Estimated by a model fitted to DFT

Formula, Method, Remark, Work of interfacial separation [J/m²]
Fm-3m TbAs(100) on R3m ZrCl2(0001), surrogate r2SCAN+rVV10, this method failed a lab check: work of separation, 0.34
P63/mmc AlTi4N3(0001) deposited on Pnnm CuSe2(001), surrogate r2SCAN+rVV10, -, 4.22
Fm-3m HfN(100) on Fm-3m Rb2S(110), surrogate r2SCAN+rVV10, this method failed a lab check: work of separation, 0.6
Cmc21 Si2N2O(110) deposited on P-3m1 CaMg2Bi2(0001), surrogate r2SCAN+rVV10, -, 1.32
P42/n Zr3Ge(100) deposited on I4/mcm W2B(001), surrogate r2SCAN+rVV10, -, 4.47
Pm-3m BaSnO3(100) deposited on P21/c Ag2SiS3(001), surrogate r2SCAN+rVV10, -, 0.68
Pnma SrIn2O4(001) deposited on P-6m2 GaSe(0001), surrogate r2SCAN+rVV10, -, 0.43
C2/m As2Te3(201) deposited on R-3m RbTmO2(10-14), surrogate r2SCAN+rVV10, -, 0.37